At the ML-DFT (r2SCAN) level, NbRu$_{7}$ (space group P2$_{1}$, No. 4) shows an estimated band gap E$_{g}$ of 0.0 eV. At the ML-DFT (r2SCAN) level, Ho2 Ni1 Sn3 (space group Fmmm) shows a bulk elastic modulus of 80 GPa. At the ML-r2SCAN+rVV10 level, amorphous tantalum strontium magnesium oxide (Sr/(Ta+Sr+Mg) = 0.14, Mg/(Ta+Sr+Mg) = 0.07) (remark: a learned potential made the glass) shows a mass density (ρ) of 7.2 g/cc. At the ML model of the study of adsorption in HSE06 (starting from r2SCAN's structures) level, the (100) surface of MnPd3 (space group Pm-3m) shows an OH adsorption energy (HSE06) of 0.2 eV. According to ML-r2SCAN+rVV10, Ga$_{6}$Al$_{3}$Mg$_{10}$Sr$_{2}$P$_{17}$ (space group C2/m, No. 12) (at 300 K) has a phonon thermal conductivity of the isotopically pure crystal of 2.3 W m-1 K-1. According to ML-r2SCAN with hybrid band edges, a-Sc$_{0.7}$Si$_{0.3}$O$_{1.41}$N$_{0.16}$ on top of 1L tungsten disulfide (remark: a learned potential made the glass; this method failed a lab check) has a band offset CBM(Sc$_{0.7}$Si$_{0.3}$O$_{1.41}$N$_{0.16}$) − CBM(WS$_{2}$) of 2.2 eV. At the ML-r2SCAN with HSE06's shift level, amorphous Sn–In–Te (45 at.% Sn, 8 at.% In and 47 at.% Te) (remark: a learned potential made the glass; this method failed a lab check) shows an estimated E$_{g}$ (Tauc) of 0.4 eV. At the ML model of the study of adsorption in HSE06 (starting from r2SCAN's structures) level, the (010) surface of Ag2ZnGeS4 (space group Pc) shows a HSE06-calculated oxygen adsorption energy ΔE_O of 2.3 eV. According to ML-r2SCAN+rVV10, TaMnSe$_{3}$ (space group C2/m, No. 12) has a bulk elastic modulus of 43 GPa. According to ML-r2SCAN+rVV10, amorphous gallium hafnium oxide (Hf/(Ga+Hf) = 0.43) (remark: a learned potential made the glass) has an elastic modulus of 127 GPa. According to ML-DFT (r2SCAN), Mo$_{2}$U$_{4}$Rb$_{3}$CsO$_{20}$ (space group P$\bar{1}$, No. 2) has a shear modulus μ of 17 GPa. According to ML-DFT (r2SCAN), GaBaLiAs$_{2}$ (space group C2/m, No. 12) has a clamped-ion dielectric permittivity ε(∞) of 10. According to ML-DFT (r2SCAN), Ga$_{18}$Al$_{8}$Nb$_{4}$La$_{3}$Ca$_{6}$ (space group Cmc2$_{1}$, No. 36) has a bare plasma frequency ω$_{pl}$ of 2.0 eV. At the ML-r2SCAN with HSE06's shift level, amorphous SiPON (24.1 at.% Si, 12.4 at.% P, 31.7 at.% O and 31.7 at.% N) (remark: a learned potential made the glass; this method failed a lab check) shows an estimated E$_{g}$ (Tauc) of 5.2 eV. At the ML-hybrid DFT (HSE06) level, a (110)-oriented surface of PdY$_{2}$SrO$_{5}$ (space group P4/mbm, No. 127) (from the bulk band edges) shows an ionization potential of 4.2 eV. At the ML-r2SCAN+rVV10 with HSE06 band edges level, P4/mmm FeNi(001) on Pnnm PtO2(100) (remark: this method failed a lab check) shows an n-type barrier height of 1.0 eV. According to ML-r2SCAN+rVV10, amorphous As57Bi17W16La10 oxide (remark: a learned potential made the glass) has a mass density (ρ) of 5.6 g/cc. At the ML-HSE06 with spin-orbit coupling where it matters, over all directions level, arsenic trisulfide (As$_{2}$S$_{3}$) (space group P2$_{1}$/c, No. 14) (carriers: electrons) shows a CBM effective mass of 0.9 m₀. At the ML-r2SCAN+rVV10 level, B$_{4}$H$_{4}$RuO$_{6}$ (space group P2$_{1}$2$_{1}$2$_{1}$, No. 19) shows an effective mass of holes of 11 m₀. According to ML-hybrid DFT (HSE06), N on O's site in SbAsO3 (space group P21/c) (remark: further charges may be stable) has a charge-state transition level (−1/0) referenced to the VBM of 1.3 eV. According to ML-DFT (r2SCAN), SnHf$_{4}$Ca$_{23}$O$_{32}$ (space group Amm2, No. 38) has an ε(0) of 16. At the ML-r2SCAN+rVV10 level, amorphous Mg63Si18Se19 (remark: a learned potential made the glass) shows a mass density (ρ) of 2.5 g/cc. According to ML-r2SCAN+rVV10, a film of cadmium oxide (100) (Fm$\bar{3}$m) on titanium disilicide (010) (Cmcm) (remark: this method failed a lab check) has an interface separation energy of 2.3 J m-2. According to ML-r2SCAN+rVV10 with HSE06 band edges, the copper(II) sulfide (0001) (P6$_{3}$/mmc)/aluminum fluoride (01$\bar{1}$2) (R$\bar{3}$c) interface, fit 4 (remark: this method failed a lab check) has an n-type barrier height of 1.9 eV. At the ML-DFT (r2SCAN) level, Hf8Te27Se3 (space group P3m1) shows a ρ(300 K) of 116 μΩ cm. At the ML-DFT (r2SCAN) level, MoHfC$_{2}$ (space group R3m, No. 160) shows a formation enthalpy of -0.6 eV atom⁻¹. At the ML-HSE06+SOC level, the MgSSe (Se content 6.25%)/InGaP (In content 68.75%) heterojunction on a (001) Si$_{0.75}$Ge$_{0.25}$ substrate (remark: this method failed a lab check) shows a band offset VBM(MgS$_{0.9375}$Se$_{0.0625}$) − VBM(In$_{0.6875}$Ga$_{0.3125}$P) of -2.0 eV. According to ML-r2SCAN+rVV10, amorphous niobium barium tungsten gallium oxide (Ba/(Nb+Ba+W+Ga) = 0.24, W/(Nb+Ba+W+Ga) = 0.16, Ga/(Nb+Ba+W+Ga) = 0.1) (remark: a learned potential made the glass) has an elastic modulus of 48 GPa. According to ML-DFT (r2SCAN), Cu$_{2}$Ba$_{4}$O$_{7}$ (space group Cmmm, No. 65) has a bulk elastic modulus of 89 GPa. According to ML-r2SCAN+U, CrMg$_{2}$O$_{4}$Cl (space group Pbcm, No. 57) has an effective mass of holes of 12 m₀. At the ML-hybrid DFT (HSE06) level, Pb$_{2}$Gd$_{3}$Rb$_{15}$O$_{14}$ (space group Imm2, No. 44) shows an estimated band gap E$_{g}$ of 2.8 eV. At the ML-r2SCAN+U level, Sr and Al on each other's sites in Sr3Al2TiO8 (space group P-3m1) (charge: 0) shows an antisite pair formation energy (nearby sites) of 4.1 eV.